Estimated by a model fitted to DFT

W(110) [Im-3m]/orthorhombic NaMgF3(001) interface by ML-predicted r2SCAN+rVV10 (remark: this method failed a lab check: work of separation) -> ideal work of separation 0.8 J/m^2
P4/mmm MnPt(101) on I4/mmm ZrAl3(001) by ML-predicted r2SCAN+rVV10 -> ideal work of separation 3.4 J/m^2
Pa-3 PdAs2(110) on P4/mbm Mo3B2(110) by ML-predicted r2SCAN+rVV10 -> ideal work of separation 3.5 J/m^2
Fm-3m Cu(111) on P4/nmm NdOCl(001) by ML-predicted r2SCAN+rVV10 (remark: this method failed a lab check: work of separation) -> ideal work of separation 0.4 J/m^2
P42/mnm MoO2(101) on R-3m Cs2O(0001) by ML-predicted r2SCAN+rVV10 (remark: this method failed a lab check: work of separation) -> ideal work of separation 0.7 J/m^2
Be(0001) on MgSiN2(100) (β-NaFeO2 type) by ML-predicted r2SCAN+rVV10 (remark: this method failed its lab check) -> ideal work of separation 1.7 J/m^2
Fm-3m ScB12(100) on I4/mcm CoSn2(101) by ML-predicted r2SCAN+rVV10 -> ideal work of separation 1.9 J/m^2
cubic GaP(111)A/cubic Si(111) interface by ML-predicted r2SCAN+rVV10 -> ideal work of separation 2 J/m^2